Ba4ZrZn3Cu2Au14 [C2/m]; ML-r2SCAN meta-GGA; mean ε2 over 800–2500 nm (interband only, no Drude term): 37.8
ZrNd [Pnma, #62]; ML-r2SCAN meta-GGA; transverse speed of sound: 1.96 km/s
CoNiO3 [P-1, #2]; ML-r2SCAN+U; transverse speed of sound: 4.26 km/s
Ag3RuMg4 [R-3m, #166]; ML-r2SCAN meta-GGA; K/μ: 2.36
Zn4InCoO7 [P63/mmc]; ML-r2SCAN meta-GGA; ionic dielectric constant: 6.5
Mg5Te4S [I-4m2, #119]; ML-r2SCAN+rVV10 shifted to the HSE06 gap; ordinary index no at 589 nm (E ⊥ c): 2.36
Sn(SO4)2 [R3]; ML-r2SCAN meta-GGA; hole effective mass in the ab plane: 21.1 m_0
Sr3FeNbO7 [I4mm]; ML-HSE06 hybrid DFT; αel: 20.3 Å³ per formula unit
C14H28Co3N6O20Ge4 [P-1, #2], neutral O vacancy, O-rich; ML-r2SCAN+rVV10; variation of the total magnetic moment: 0.00 Bohr magnetons
IrZrBa2O6 [Fm-3m, #225]; ML-r2SCAN meta-GGA; unscreened free-carrier plasma energy ħω_p: 1.98 eV
PuYK2S4 [P2/m, #10]; ML-r2SCAN+rVV10; F_vib including zero-point energy at 100 K: 26.6 meV/atom
CoMgCa4BaH8N4 [C2/m, #12]; ML-r2SCAN meta-GGA; minimum lattice thermal conductivity κ_min: 1.17 W m⁻¹ K⁻¹
ZnH2 [P42/nmc]; ML-HSE06+D3; predicted smallest direct gap: 4.52 eV
GaAlNd2Te2O12 [P-1, #2]; ML-r2SCAN meta-GGA; ωLO,max: 796 cm-1
SnAg2Cs2GeCl12 [P-1, #2]; ML-r2SCAN meta-GGA; m*_pol (electron): 1.95 m_0
NaZnAsO4 [Cm]; ML-r2SCAN shifted to the HSE06 gap; νd: 46.5